Estimates, from a fitted model

Columns: ML-estimated formation enthalpy [eV/at.]; ML-estimated Debye θ [K]; ML-estimated modulus of rigidity [GPa]; ML-estimated volume per atom [Å³]
Sr2Yb4YNbO12, -3.59 427 70 13.53
K4Sc3FeF16, -3.63 390 26.5 15.00
Sc0.9216In0.0384Te, -1.38 260 33.8 25.3
ZrEr2, -0.07 207 28.7 28.0
NaAs2BrCl6, -0.97 158 5.9 27.9
RbAgSe, -0.79 176 14.4 28.4
CeNi10Mo2, -0.18 380 79 12.56
Ir0.57Co0.43O2, -0.96 451 82 10.37
CsAl3, -0.10 263 20.5 27.7
CIAs, 0.70 128 6.3 31.1
Ba3WS3Br12Cl6, -1.18 140 7.5 31.0
CsO3, -0.68 152 6.2 21.4
La2Au, -0.56 152 16.2 30.3
TeMg3O6, -2.47 615 81 10.71
CsPr2(CN2)2F3, -1.96 271 24.1 16.23
GdCo, -0.17 233 30.8 20.1